| compound | symmetry | system | functional | remark | result |
|---|---|---|---|---|---|
| monoclinic Sr3WO6 (strontium tungsten oxide) | P2_1/c, #14 | - | ML-PBEsol+U | - | static permittivity 22.9 |
| junction between Hg0.25Cd0.75Se0.375Te0.625 and Mg0.0625Cd0.9375Te, pseudomorphic on ZnTe(110) | - | - | ML-HSE06 + spin-orbit coupling | this method failed a lab check | electron barrier from the first layer into the second 0.70 eV |
| Re(0001) on CrB-structured TaB(101) | - | - | ML-r²SCAN+rVV10 | this method failed a lab check | work of separation 4.94 J/m² |
| hexagonal Ta2Nb9Te20 (tantalum niobium telluride) | P-6, #174 | - | ML-r²SCAN+rVV10 | - | bulk modulus 46.8 GPa |
| CaCr2HfO6 | R3 | - | ML-HSE06, on the structure from r²SCAN+U | - | electronic permittivity 4.47 |
| orthorhombic In3FeTe4Se | P2_12_12, #18 | at a temperature of 300 K | ML-r²SCAN+rVV10 | - | isotopically pure lattice thermal conductivity 2.06 W/(m K) |
| orthorhombic SrAl6Os9Rh3 intermetallic | Immm, #71 | - | ML-DFT-r2SCAN | - | predicted band gap 0.00 eV |
| orthorhombic Sr2Bi2O7 (strontium bismuth oxide) | Imma, #74 | bismuth antisite on the strontium site (Bi_Sr) | ML-DFT-HSE06 | further charges may be stable | transition level above valence band (+1/0) 1.71 eV |
| Bi in the Cu matrix (T = 850 K) | - | - | ML-DFT-r2SCAN | - | free energy of segregation to grain boundaries -1.01 eV |
| amorphous Ga–In–Te–Se (6 at.% Ga, 4 at.% In, 22 at.% Te and 68 at.% Se) | - | - | ML-r²SCAN+rVV10 | a learned potential made the glass | formation energy -0.06 eV/atom |
| LaTe contact on AlN(000-1) | - | - | ML-r²SCAN with HSE06 band edges | this method failed a lab check | electron barrier 2.90 eV |
| SrZr0.25Hf0.75O3/PbHf0.25Ti0.75O3 on Sr0.5Pb0.5HfO3(001) | - | - | an ML model of a dielectric-dependent hybrid + spin-orbit coupling | this method failed a lab check | electron barrier from the first layer into the second -2.33 eV |